A fitted model's guesses for possibly hypothetical materials (not calculations).

triclinic C10H20FeTe12 [P-1] by ML-r2SCAN+U+rVV10 → hole effective mass 2.6 m0
monoclinic Pa2Mg3O8 [C2/m] by ML-r2SCAN+U → hole effective mass 2.7 m0
monoclinic CoAsP2O8 [C2/m] by ML-r2SCAN → hole effective mass 8 m0
NaGdSe2 [R-3m] by ML-r2SCAN+rVV10 → hole effective mass 0.9 m0
trigonal Mg2CaRb3Cl9 [P-3m1] by ML-r2SCAN+rVV10 → hole effective mass 2.2 m0
monoclinic NpNiBaO6 [C2/c] by ML-r2SCAN+U → hole effective mass 8 m0
trigonal Ti6Sr3Rb4Cs2O18 [P312] by ML-r2SCAN → hole effective mass 8 m0
trigonal Zn2KCsSb2 [P-3m1] by ML-r2SCAN+rVV10 → hole effective mass 0.3 m0
CsNaZr7RhI18 [R-3] by ML-r2SCAN+rVV10 → hole effective mass 5 m0
orthorhombic Ga2MgGeN4 [Pnma] by ML-r2SCAN → hole effective mass 1.6 m0
Rb2Y2CeS6 [C2/m] by ML-r2SCAN+rVV10 → hole effective mass 1.7 m0
rhombohedral MnCa3Cl8 [R-3m] by ML-r2SCAN+U+rVV10 → hole effective mass 3.1 m0